ML-r2SCAN+rVV10 with HSE06 band edges predicts that Te_Be in trigonal beryllium telluride (P-3m1) (in the growth that favours it most) (remark: further charges may be stable) has a formation energy ΔEf with the Fermi level at the center of the bandgap of 2.2 eV.
an ML model of the study of a defect (r2SCAN, against HSE06's band edges) gives interstitial H in CdZnTe2 (Pna21) (remark: further charges may be stable) a defect formation energy (DFE) with EF at the center of the band gap, under defect-favoring growth conditions of 2.1 eV.
ML-r2SCAN with HSE06 band edges gives I_O in monoclinic Ca2Ti3O8 (C2/m) (in the growth that favours it most) (remark: further charges may be stable) a formation energy ΔEf with the Fermi level at the center of the bandgap of 0.6 eV.
ML-r2SCAN with HSE06 band edges predicts that Si_Ga in rhombohedral CdGaPS (R3m) (in the growth that favours it most) (remark: further charges may be stable) has a formation energy ΔEf with the Fermi level at the center of the bandgap of 0.0 eV.
ML-r2SCAN with HSE06 band edges predicts that Si_Al in hexagonal monocalcium aluminate (P63) (in the growth that favours it most) (remark: further charges may be stable) has a formation energy ΔEf with the Fermi level at the center of the bandgap of -1.1 eV.
an ML model of the study of a defect (r2SCAN, against HSE06's band edges) gives F_S in tetragonal Hg2SiS4 (I-42d) (remark: further charges may be stable) a defect formation energy (DFE) with EF at the center of the band gap, under defect-favoring growth conditions of 0.3 eV.
an ML model of the study of a defect (r2SCAN, against HSE06's band edges, with one trapped carrier's self-interaction removed) gives Ag_Ge in alpha-magnesium orthogermanate (remark: further charges may be stable) a defect formation energy (DFE) with EF at the center of the band gap, under defect-favoring growth conditions of 4.0 eV.
an ML model of the study of a defect (r2SCAN, against HSE06's band edges, with one trapped carrier's self-interaction removed) predicts that F_O in orthorhombic arsenic pentoxide (remark: further charges may be stable) has a defect formation energy (DFE) with EF at the center of the band gap, under defect-favoring growth conditions of -0.2 eV.
ML-r2SCAN+rVV10 with HSE06 band edges predicts that Vac_S in hexagonal hafnium disulfide (P63/mmc) (in the growth that favours it most) (remark: further charges may be stable) has a formation energy ΔEf with the Fermi level at the center of the bandgap of 1.2 eV.
ML-r2SCAN with HSE06 band edges gives Cu_i in orthorhombic strontium orthostannate (Cmce) (in the growth that favours it most) (remark: further charges may be stable) a formation energy ΔEf with the Fermi level at the center of the bandgap of 1.8 eV.
ML-r2SCAN+rVV10 with HSE06 band edges predicts that S_i in rhombohedral tellurium disulfide (R-3m) (in the growth that favours it most) (remark: further charges may be stable) has a formation energy ΔEf with the Fermi level at the center of the bandgap of 0.6 eV.
ML-r2SCAN with HSE06 band edges predicts that Nb_Ta in monoclinic Ag7TaS6 (Pc) (in the growth that favours it most) (remark: further charges may be stable) has a formation energy ΔEf with the Fermi level at the center of the bandgap of 0.2 eV.
ML-r2SCAN with HSE06 band edges gives O_i in triclinic TlY2BiO7 (P-1) (in the growth that favours it most) (remark: further charges may be stable) a formation energy ΔEf with the Fermi level at the center of the bandgap of 2.0 eV.
ML-r2SCAN with HSE06 band edges gives Li_i in rhombohedral LiTlO2 (R-3m) (in the growth that favours it most) (remark: further charges may be stable) a formation energy ΔEf with the Fermi level at the center of the bandgap of 0.3 eV.
ML-r2SCAN with HSE06 band edges predicts that Sr_i in orthorhombic aluminum tantalate (Pbcn) (in the growth that favours it most) (remark: further charges may be stable) has a formation energy ΔEf with the Fermi level at the center of the bandgap of 4.3 eV.
ML-r2SCAN with HSE06 band edges predicts that As_Ge in rhombohedral Al6Ge5 (R-3c) (in the growth that favours it most) (remark: further charges may be stable) has a formation energy ΔEf with the Fermi level at the center of the bandgap of 0.7 eV.